Surrogate-model predictions

a Li(110)/LiPb(011̄2) stack was studied in ML-r2SCAN+rVV10, where its W_sep equals 1.27 J m⁻².
Pnma Ca3SiO(001) on F-43m SiGe(110) was studied in ML-r2SCAN+rVV10, where its W_sep equals 1.69 J m⁻².
Im-3m Cs(110) on Pbcn CaNb2O6(010) was studied in ML-r2SCAN+rVV10 (remark: this method failed a lab check: work of separation), where its W_sep equals 0.92 J m⁻².
a Zr₅Te₄(110)/NbAs₂(001) stack was studied in ML-r2SCAN+rVV10, where its W_sep equals 1.5 J m⁻².